Approximate values from a learned model (not first-principles results).

According to ML-r2SCAN+rVV10 with HSE06 band edges, Ta(110)/monolayer GaTe (remark: this method failed a lab check) has a Schottky barrier height for electrons of 0.71 eV. At the ML-r2SCAN+rVV10 with HSE06 band edges level, monolayer SnS on VTe2 (remark: this method failed a lab check) shows a Schottky barrier height for electrons of 1.61 eV. At the ML-r2SCAN+rVV10 with HSE06 band edges level, monolayer α-In2Se3 (tetrahedral In down) on Co(0001) (remark: this method failed a lab check) shows a Schottky barrier height for electrons of 0.14 eV. At the ML-r2SCAN+rVV10 with HSE06 band edges level, VS2/monolayer PtTe2 (remark: this method failed a lab check) shows a Schottky barrier height for electrons of 0.91 eV. According to ML-r2SCAN+rVV10 with HSE06 band edges, Ir(100)/monolayer PtS2 (remark: this method failed a lab check) has a Schottky barrier height for electrons of 1.27 eV. According to ML-r2SCAN+rVV10 with HSE06 band edges, monolayer SnO on Cu3Au(111) (remark: this method failed a lab check) has a Schottky barrier height for electrons of 1.48 eV. According to ML-r2SCAN+rVV10 with HSE06 band edges, Mo(100)/monolayer SnS2 (remark: this method failed a lab check) has a Schottky barrier height for electrons of 0.69 eV. At the ML-r2SCAN+rVV10 with HSE06 band edges level, monolayer MoSi2N4 on TiC(100) (remark: this method failed a lab check) shows a Schottky barrier height for electrons of 0.77 eV. According to ML-r2SCAN+rVV10 with HSE06 band edges, NiAl(110)/monolayer WSe2 (remark: this method failed a lab check) has a Schottky barrier height for electrons of 0.75 eV. At the ML-r2SCAN+rVV10 with HSE06 band edges level, IrTe2/monolayer MoSe2 (remark: this method failed a lab check) shows a Schottky barrier height for electrons of 0.98 eV. According to ML-r2SCAN+rVV10 with HSE06 band edges, Y(0001)/monolayer WSSe (S side down) (remark: this method failed a lab check) has a Schottky barrier height for electrons of 0.61 eV. According to ML-r2SCAN+rVV10 with HSE06 band edges, NiAl(110)/monolayer GaSe (remark: this method failed a lab check) has a Schottky barrier height for electrons of 1.03 eV. At the ML-r2SCAN+rVV10 with HSE06 band edges level, V(110)/monolayer HfSe2 (remark: this method failed a lab check) shows a Schottky barrier height for electrons of 0.27 eV. At the ML-r2SCAN+rVV10 with HSE06 band edges level, Zn(0001)/monolayer GeS (remark: this method failed a lab check) shows a Schottky barrier height for electrons of 0.91 eV. At the ML-r2SCAN+rVV10 with HSE06 band edges level, Zn(10-10)/monolayer SnO (remark: this method failed a lab check) shows a Schottky barrier height for electrons of 1.80 eV. At the ML-r2SCAN+rVV10 with HSE06 band edges level, Hf(10-10)/monolayer GeSe (remark: this method failed a lab check) shows a Schottky barrier height for electrons of 1.05 eV. According to ML-r2SCAN+rVV10 with HSE06 band edges, Y(0001)/monolayer GeSe (remark: this method failed a lab check) has a Schottky barrier height for electrons of 1.00 eV. At the ML-r2SCAN+rVV10 with HSE06 band edges level, As(0001)/monolayer MoSSe (S side down) (remark: this method failed a lab check) shows a Schottky barrier height for electrons of 0.17 eV. According to ML-r2SCAN+rVV10 with HSE06 band edges, monolayer antimonene on ZrN(100) (remark: this method failed a lab check) has a Schottky barrier height for electrons of 0.52 eV. According to ML-r2SCAN+rVV10 with HSE06 band edges, monolayer α-In2Se3 (octahedral In down) on graphite (remark: this method failed a lab check) has a Schottky barrier height for electrons of -0.17 eV. At the ML-r2SCAN+rVV10 with HSE06 band edges level, Sc(10-10)/monolayer MoTe2 (remark: this method failed a lab check) shows a Schottky barrier height for electrons of 0.76 eV. At the ML-r2SCAN+rVV10 with HSE06 band edges level, monolayer ZrNCl on NbS2 (remark: this method failed a lab check) shows a Schottky barrier height for electrons of 1.65 eV. At the ML-r2SCAN+rVV10 with HSE06 band edges level, MoSi2(110)/monolayer α-In2Se3 (octahedral In down) (remark: this method failed a lab check) shows a Schottky barrier height for electrons of -0.52 eV.